Estimated by a model fitted to DFT

{"formula": "orthorhombic AlO₂H (100) on tetragonal Sr₂ZnN₂ (001)", "xc": "estimated r2SCAN+rVV10", "work of separation (WoS) [J/m2]": 0.89}
{"formula": "scheelite-type HfGeO₄ (001) on rock-salt MgO (100)", "xc": "estimated r2SCAN+rVV10", "work of separation (WoS) [J/m2]": 0.53}
{"formula": "tetragonal TaP (001) on orthorhombic Ag₂BaSnSe₄ (001)", "xc": "estimated r2SCAN+rVV10", "remark": "this method failed a lab check: work of separation", "work of separation (WoS) [J/m2]": 2.71}
{"formula": "cubic BaS (100) on fluorite CaF₂ (111)", "xc": "estimated r2SCAN+rVV10", "work of separation (WoS) [J/m2]": 0.39}
{"formula": "K (110)/YF₃ (001) (β-YF3 structure) stack", "xc": "estimated r2SCAN+rVV10", "remark": "this method failed a lab check: a work of adhesion's change between two substrates", "interfacial cleavage energy [J/m2]": 0.55}
{"formula": "fcc Ag (110) on α-Pt₂Si (112)", "xc": "estimated r2SCAN+rVV10", "work of separation (WoS) [J/m2]": 2.55}
{"formula": "CuAu (101)/CeO₂ (111) (fluorite structure) stack", "xc": "estimated r2SCAN+rVV10", "remark": "this method failed a lab check: a work of adhesion's change between two substrates", "interfacial cleavage energy [J/m2]": 1.03}
{"formula": "TiSi₂ (001) (Fddd) on oP₁₀-CrB₄ (001)", "xc": "estimated r2SCAN+rVV10", "work of separation (WoS) [J/m2]": 3.72}
{"formula": "P-62m TaN(10-11) on P-43m Cu3TaS4(110)", "xc": "estimated r2SCAN+rVV10", "remark": "this method failed a lab check: work of separation", "work of separation (WoS) [J/m2]": 1.39}
{"formula": "cubic HfB₁₂ (110) on tetragonal Pd₄S (001)", "xc": "estimated r2SCAN+rVV10", "work of separation (WoS) [J/m2]": 4.35}
{"formula": "Fm-3m ZrN(100) on P-3m1 Ta2C(0001)", "xc": "estimated r2SCAN+rVV10", "work of separation (WoS) [J/m2]": 2.77}
{"formula": "CsCl-type TbZn (100) on tetragonal Nb₅Ge₃ (211)", "xc": "estimated r2SCAN+rVV10", "work of separation (WoS) [J/m2]": 3.24}
{"formula": "hexagonal MnSb (101̄0) on cubic Ir (110)", "xc": "estimated r2SCAN+rVV10", "work of separation (WoS) [J/m2]": 3.54}
{"formula": "tetragonal YSi₂ (103) on tetragonal FePt (001)", "xc": "estimated r2SCAN+rVV10", "work of separation (WoS) [J/m2]": 4.96}
{"formula": "Pnma NiSi(111) on Cmcm CrB(010)", "xc": "estimated r2SCAN+rVV10", "work of separation (WoS) [J/m2]": 4.35}
{"formula": "hexagonal Nb₃S₄ (112̄0) on tetragonal PdHg (101)", "xc": "estimated r2SCAN+rVV10", "work of separation (WoS) [J/m2]": 0.8}
{"formula": "body-centered tetragonal In (101) on bcc W (110)", "xc": "estimated r2SCAN+rVV10", "work of separation (WoS) [J/m2]": 3.02}
{"formula": "tetragonal Nb₃B₂ (100) on hexagonal BaAgSb (101̄2)", "xc": "estimated r2SCAN+rVV10", "remark": "this method failed a lab check: work of separation", "work of separation (WoS) [J/m2]": 2.14}
{"formula": "L12 ThRh₃ (111) on cubic ZrIr₃ (110)", "xc": "estimated r2SCAN+rVV10", "work of separation (WoS) [J/m2]": 4.26}
{"formula": "bcc Na (110) on orthorhombic YGe₃ (010)", "xc": "estimated r2SCAN+rVV10", "work of separation (WoS) [J/m2]": 1.26}
{"formula": "tetragonal Fe₂B (211) on orthorhombic Sn₂S₃ (001)", "xc": "estimated r2SCAN+rVV10", "remark": "this method failed a lab check: work of separation", "work of separation (WoS) [J/m2]": 1.42}
{"formula": "bcc Ta (110) on tetragonal HfH₂ (112)", "xc": "estimated r2SCAN+rVV10", "work of separation (WoS) [J/m2]": 3.12}
{"formula": "P63/mmc Mo2GaC(0001) on Pnma PdSi(101)", "xc": "estimated r2SCAN+rVV10", "work of separation (WoS) [J/m2]": 4.05}
{"formula": "monoclinic NbSe₃ (101̄) on cubic Ge (111)", "xc": "estimated r2SCAN+rVV10", "remark": "this method failed a lab check: work of separation", "work of separation (WoS) [J/m2]": 0.58}
{"formula": "orthorhombic TiSi (110) on chalcopyrite AgAlTe₂ (110)", "xc": "estimated r2SCAN+rVV10", "remark": "this method failed a lab check: work of separation", "work of separation (WoS) [J/m2]": 1.01}
{"formula": "L10 NbIr (110) on TaN (112̄0) (P6̄2m)", "xc": "estimated r2SCAN+rVV10", "work of separation (WoS) [J/m2]": 3.88}
{"formula": "Ag (111)/AlN (101̄0) (wurtzite structure) stack", "xc": "estimated r2SCAN+rVV10", "remark": "this method failed its lab check", "interfacial cleavage energy [J/m2]": 1.52}
{"formula": "cubic ZrRu (111) on orthorhombic InS (010)", "xc": "estimated r2SCAN+rVV10", "remark": "this method failed a lab check: work of separation", "work of separation (WoS) [J/m2]": 3.21}
{"formula": "cubic TiW (110) [bcc (110)] on cubic FeSi (110)", "xc": "estimated r2SCAN+rVV10", "remark": "this method failed a lab check: work of separation", "work of separation (WoS) [J/m2]": 4.82}
{"formula": "hexagonal HfB₂ (0001) on hexagonal Ta₃AlC₂ (0001)", "xc": "estimated r2SCAN+rVV10", "work of separation (WoS) [J/m2]": 7.79}
{"formula": "zinc-blende BeTe (110) on orthorhombic GeS (100)", "xc": "estimated r2SCAN+rVV10", "work of separation (WoS) [J/m2]": 0.27}
{"formula": "hexagonal InGaO₃ (101̄0) on rhombohedral KErS₂ (0001)", "xc": "estimated r2SCAN+rVV10", "work of separation (WoS) [J/m2]": 0.52}